Properties predicted by machine learning for materials that may not exist.

ML-HSE06 + spin-orbit coupling gives the junction between Ge and Si0.4375Ge0.5Sn0.0625, coherently strained to (001)-oriented Si0.34375Ge0.625Sn0.03125 (remark: this method failed a lab check) an electron barrier from the first layer into the second of -0.1 eV. ML-r²SCAN+rVV10 predicts that Au2SnTe3 (space group #36) has a predicted band gap of 0.0 eV. ML-HSE06 on a learned potential's paths gives Ag vacancy migration in AgC (space group #216) (ion charge: 3, path: the easiest) a migration barrier of 0.3 eV. ML-DFT-r2SCAN gives Au2FeMnNi4 (space group #187) a predicted band gap of 0.0 eV. ML-DFT-r2SCAN predicts that glassy S0.43Ge0.4In0.17 (remark: a learned potential made the glass) has a static dielectric constant of 25. ML-HSE06 + spin-orbit coupling predicts that the junction between Ga0.5625In0.4375P and In0.0625Al0.1875Ga0.75As0.375P0.625, coherently strained to (110)-oriented GaAs (remark: this method failed a lab check) has a hole barrier from the first layer into the second of -0.2 eV. ML-DFT-r2SCAN predicts that COF2 (space group Cmcm) has an electron effective mass of 1.5 electron masses. ML-DFT-r2SCAN gives NOPZr2 (space group #164) a bulk modulus of 183 GPa. ML-r²SCAN with hybrid band edges gives amorphous Si0.7Ba0.3O1.03N0.44 on GaN (remark: a learned potential made the glass; this method failed a lab check) an electron barrier of 2.4 eV. ML-DFT-r2SCAN gives Ag14Cd2CoMn7 (space group #99) a plasma frequency of 4.8 eV. ML-DFT-r2SCAN predicts that GaMgRh (space group #107) has a bulk modulus of 113 GPa. ML-DFT-r2SCAN gives amorphous Si54Sr24In22 oxide (remark: a learned potential made the glass) a static dielectric constant of 9.